{"compound": "orthorhombic InKS4Si", "space_group": "No. 63", "method": "ML-r2SCAN+rVV10", "hole mass [m_e]": 1.29}
{"compound": "wolframite-type NaO8ScW2", "method": "ML-DFT-r2SCAN", "hole mass [m_e]": 4.3}
{"compound": "cubic BrSW", "space_group": "No. 216", "method": "ML-r2SCAN+rVV10", "hole mass [m_e]": 9.4}
{"compound": "CaMg7Zn24O32", "space_group": "P1", "method": "ML-DFT-r2SCAN", "hole mass [m_e]": 3.11}
{"compound": "triclinic Al10Bi5InO24", "space_group": "No. 2", "method": "ML-r2SCAN, averaged at 300 K, over all directions", "mean hole mass [mₑ]": 3.7}
{"compound": "monoclinic C12H15BN2", "space_group": "No. 11", "method": "ML-r2SCAN+rVV10", "hole mass [m_e]": 5.8}
{"compound": "PbNaBr4", "space_group": "P21/c", "method": "ML-r2SCAN+rVV10", "hole mass [m_e]": 3.9}
{"compound": "GaCO3", "space_group": "R-3c", "method": "ML-r2SCAN+U", "hole mass [m_e]": 2.23}
{"compound": "monoclinic Bi5NO12Si3", "space_group": "No. 9", "method": "ML-r2SCAN, averaged at 300 K, over all directions", "mean hole mass [mₑ]": 5.0}
{"compound": "triclinic C19H31ClI2O", "space_group": "No. 1", "method": "ML-r2SCAN+rVV10", "hole mass [m_e]": 12.0}
{"compound": "trigonal CsNdO12Sb4", "space_group": "No. 162", "method": "ML-DFT-r2SCAN", "hole mass [m_e]": 6.5}
{"compound": "triclinic Ag5Fe3Gd2S9Se", "space_group": "No. 2", "method": "ML-r2SCAN+rVV10", "hole mass [m_e]": 1.24}